Approximate values from a learned model for materials that may not exist

HfMg2Rh2PdAl3 (space group Amm2) by ML-r2SCAN → Young's modulus 119 GPa
Ba6Sn2NH (space group Fm-3m) by ML-r2SCAN+rVV10 → Young's modulus 58 GPa
Sr3Al2O6 (space group R-3c) by ML-r2SCAN+rVV10 → Young's modulus 128 GPa
Si8AsS7 (space group Fm-3m) by ML-r2SCAN → Young's modulus 67 GPa